Estimated by a model fitted to DFT

- NbIr3(110)/Y6WO12(11-20) junction: ML-estimated r²SCAN+rVV10 (remark: this method failed a lab check: work of separation) work of separation 1.76 J/m²
- GaP(111)B/NaHoS2(0001) junction: ML-estimated r²SCAN+rVV10 work of separation 0.87 J/m²
- Fe4N(111)/MgPd(111) junction: ML-estimated r²SCAN+rVV10 work of separation 2.96 J/m²
- Er(0001)/PtSi(100) junction: ML-estimated r²SCAN+rVV10 work of separation 4.07 J/m²